At the ML-DFT (r2SCAN) level, CaZrRh (P4/nmm, no. 129) shows a cohesive energy (E_coh) of 4.9 eV/atom.
According to ML-DFT (r2SCAN), Mg4Ir2As5 (P2/m) has a ratio of absorption cross-section to particle volume for a small sphere suspended in water at wavelengths of 700 to 1350 nm of 5.3 μm²/μm³.